Learned estimates of DFT results for known or invented materials (not first-principles results).

formula  symmetry  system  theory  remark  result
monoclinic K$_2$YPuTe$_4$  P2/m, no. 10  -  ML-r2SCAN+D4  -  isotropic average of the lattice thermal conductivity tensor at 300 K without isotopic disorder (phonon Boltzmann equation, r2SCAN meta-GGA) 2.28 W m⁻¹ K⁻¹
tetragonal CaIn$_5$O$_8$ (001) surface  I4mm, no. 107  -  ML-r2SCAN+rVV10  -  γ$_{surf}$ 0.76 J m-2
AlSb/In$_{0.1875}$Al$_{0.8125}$As$_{0.1875}$Sb$_{0.8125}$ heterojunction on InP(110)  -  -  ML-HSE06 + SOC  this method failed a lab check  electron barrier from AlSb into In$_{0.1875}$Al$_{0.8125}$As$_{0.1875}$Sb$_{0.8125}$ 0.03 eV
trigonal yttrium dioxymonocyanamide  P$\bar{3}$m1, no. 164  at 300 kelvin  ML-r2SCAN  -  lattice thermal conductivity κ$_{pure}$ of isotopically pure material 10.1 W m⁻¹ K⁻¹
trigonal Sc$_3$In$_2$C$_2$  P$\bar{3}$m1, no. 164  -  ML-r2SCAN  -  rigidity modulus 54 GPa
MgCdGe2As4  I-4  Se on As's site  ML-HSE06  further charges may be stable  acceptor level (0/-1) above E$_v$ 1.13 eV
orthorhombic Na$_2$CaMgSb$_2$  Pmc2$_1$, no. 26  -  ML-r2SCAN+rVV10  -  isotropic average of the lattice thermal conductivity tensor at 300 K without isotopic disorder (phonon Boltzmann equation, r2SCAN meta-GGA) 1.36 W m⁻¹ K⁻¹
tetragonal Ba$_2$TeS  I$\bar{4}$2d, no. 122  temperature: 300  ML-r2SCAN+rVV10  -  isotropic average of the lattice thermal conductivity tensor at 300 K without isotopic disorder (phonon Boltzmann equation, r2SCAN meta-GGA) 1.54 W m⁻¹ K⁻¹
Al$_{0.4375}$In$_{0.5625}$As/Al$_{0.25}$In$_{0.75}$As heterojunction on InAs(001)  -  -  ML-HSE06 + SOC  this method failed a lab check  electron barrier from In$_{0.5625}$Al$_{0.4375}$As into In$_{0.75}$Al$_{0.25}$As -0.22 eV
Ga$_{0.5625}$In$_{0.4375}$As/Al$_{0.4375}$In$_{0.5625}$As heterojunction on InAs$_{0.5625}$P$_{0.4375}$(110)  -  -  ML-HSE06 + SOC  this method failed a lab check  electron barrier from In$_{0.4375}$Ga$_{0.5625}$As into In$_{0.5625}$Al$_{0.4375}$As 0.49 eV
triclinic Li$_2$Mo$_3$S$_4$  P1, no. 1  -  ML-r2SCAN and r2SCAN+rVV10  -  high-frequency dielectric constant ε$_∞$ 10.2
Y2RuGeSi  C2/m  (11-3) surface  ML-r2SCAN  -  vacuum work function 3.60 eV
In0.625Al0.375As/In0.5Al0.375Ga0.125As on In0.5625Al0.4375P(001)  -  -  ML-HSE06 + SOC  this method failed a lab check  electron barrier from In$_{0.625}$Al$_{0.375}$As into In$_{0.5}$Al$_{0.375}$Ga$_{0.125}$As 0.03 eV
Ga4Si3W3O17  R3m  -  ML-r2SCAN  -  formation enthalpy -2.27 eV atom⁻¹
NbPd9Sb2  P4/mmm  -  ML-r2SCAN  -  K$_0$ 170 GPa
triclinic Ir$_2$OsTe$_8$  P$\bar{1}$, no. 2  -  ML-r2SCAN  -  bulk resistivity at room temperature 69 μΩ-cm
orthorhombic DyPaNi$_2$B$_8$  Pmc2$_1$, no. 26  neutral v$_\text{B}$ defect, B-rich growth conditions  ML-r2SCAN  -  E$_f$ 1.53 eV
rhombohedral Sc$_2$Zn$_3$Bi (01$\bar{1}$8) surface  R$\bar{3}$m, no. 166  -  ML-r2SCAN  -  vacuum work function 3.83 eV
non-crystalline Ta$_{30}$In$_{35}$Se$_{35}$  -  -  ML-r2SCAN+rVV10  a learned potential made the glass  mass per unit volume 8.56 g cm⁻³
β-Ga$_{1.5}$Al$_{0.5}$O$_3$/β-Al$_{0.5}$In$_{0.25}$Ga$_{1.25}$O$_3$ heterojunction on β-Al$_{1.5}$Ga$_{0.5}$O$_3$($\bar{2}$01)  -  -  an ML model of a dielectric-dependent hybrid + SOC  this method failed a lab check  electron barrier from β-Al$_{0.5}$Ga$_{1.5}$O$_3$ into β-Al$_{0.5}$In$_{0.25}$Ga$_{1.25}$O$_3$ -0.17 eV
orthorhombic PbNiS$_3$  Pnma, no. 62  temperature: 300  ML-r2SCAN+rVV10  -  isotropic average of the lattice thermal conductivity tensor at 300 K without isotopic disorder (phonon Boltzmann equation, r2SCAN meta-GGA) 2.26 W m⁻¹ K⁻¹
orthorhombic FeNi$_5$Ir$_6$  Immm, no. 71  -  ML-r2SCAN  -  rigidity modulus 131 GPa
tetragonal FeVO$_6$  I4/m, no. 87  -  ML-HSE06  -  predicted energy gap 2.21 eV
bcc K(100)/orthorhombic AlGaN$_2$(100) [wurtzite (11-20)] interface  -  -  ML-r2SCAN+rVV10 with HSE06 band edges  this method failed a lab check  E$_c$ − E$_F$ at the interface 1.54 eV